According to ML-DFT-r2SCAN, Sr₁₆Al₄₉Pt₈W₇ (P4/nmm) has a single-crystal elastic constant C66 of 52.7 GPa. At the ML-DFT-r2SCAN level, Fr2GaAl2 (C2/m) shows a single-crystal elastic constant C11 of 39 GPa. According to ML-DFT-r2SCAN, CoIr5Sn6 (Cmmm) has a product of electrical resistivity ρ and carrier mean free path λ of 19.2 ×10⁻¹⁶ Ω m². At the ML-r2SCAN+rVV10 level, a tetragonal MgF₂(100)/rhombohedral Bi₂Te₃(0001) stack, lattice match 2 shows an interface dipole Δ of 0.14 eV.